Ta3MnAl6Ir2 intermetallic (R3m, no. 160) by ML-DFT-r2SCAN (remark: without LO-TO splitting) => highest phonon wavenumber at q = 0 (without LO–TO splitting) 429 cm-1
Rb5InSnPb7 intermetallic (C2/c, no. 15) by ML-DFT-r2SCAN (remark: without LO-TO splitting) => highest phonon wavenumber at q = 0 (without LO–TO splitting) 156 cm-1
InLaTeO6 (P312, no. 149) by ML-DFT-r2SCAN (remark: without LO-TO splitting) => highest phonon wavenumber at q = 0 (without LO–TO splitting) 689 cm-1
titanium manganese iron germanide (Ti3Mn3Fe3Ge4) (P3m1, no. 156) by ML-DFT-r2SCAN (remark: without LO-TO splitting) => highest phonon wavenumber at q = 0 (without LO–TO splitting) 315 cm-1